Rough figures, taken from calculations and perturbed at random

compound & case & theory & remark & result \\
\hline
monoclinic HfO2 & magnesium substituting for hafnium beside barium on the hafnium site & approximate HSE06 & the host may rearrange around Ba_Hf–Mg_Hf(-2); the host may rearrange around Ba_Hf(0) & energy lowering upon pairing, Ba_Hf(0) + Mg_Hf(-2) → Ba_Hf–Mg_Hf(-2) 1.71 eV \\
beta-Ga2O3 & one Hf atom in place of a host Ga atom in the first coordination shell of S on the O sublattice & approximate HSE06 & - & E(+3/+1) − E_VBM 1.27 eV \\